Rough figures, taken from calculations and perturbed at random

approximate HSE06 predicts that S on O's site next to a vacancy of Hf in monoclinic HfO2 (P21/c) (remark: S_O–v_Hf can rearrange into a lower defect; v_Hf(-4) may not be converged) has an energy lowering upon pairing, S_O(0) + v_Hf(-4) → S_O–v_Hf(-4) of 1.8 eV.
approximate HSE06 predicts that a Be atom occupying a C site next to a vacant C site in diamond has a binding energy of the complex formed via Be_C(-1) + v_C(0) → Be_C–v_C(-1) of 4.26 eV.